Surrogate-model predictions

## Ca(001) on C-ended Ti3AlC(001) (antiperovskite structure)
ML-r2SCAN+rVV10 results
remark: this method has passed no lab check, and failed one on pairs that react
work of separation: 1.56 J/m²

## cubic cobalt monosilicide (110) grown on orthorhombic Pd3B(001)
ML-r2SCAN+rVV10 results
work of separation: 3.32 J/m²

## trigonal tantalum hemicarbide (10-10) grown on hexagonal titanium diboride (0001)
ML-r2SCAN+rVV10 results
work of separation: 6.29 J/m²

## Pnnm In4Te3(010) on Fm-3m SrS(100)
ML-r2SCAN+rVV10 results
work of separation: 0.26 J/m²